These calculated values have been blurred a little, so none is exact

monoclinic HfO2, complex of substitutional Sr on the Hf site and one F atom in an interstitial position at nearest-neighbour separation
functional: approximate HSE06
remark: Sr_Hf–F_i(-1) can rearrange into a lower defect; the host may rearrange around Sr_Hf–F_i(-1); Sr_Hf–F_i can rearrange into a lower defect; the host may rearrange around Sr_Hf(0); F_i can rearrange into a lower defect
binding energy of the pair in charge state -1: 2.89 eV

sapphire (Al2O3), single Ge atom replacing Al and a single Ti atom replacing Al on neighbouring sites
functional: approximate HSE06
binding energy (positive if they attract) (Ge_Al(+1) + Ti_Al(+1) → Ge_Al–Ti_Al(+2)): -0.82 eV

4H-SiC, nearest-neighbor pair of a Mg_Si substitution and a Be_Si substitution
functional: approximate HSE06
charge-neutral pair binding energy: 0.8 eV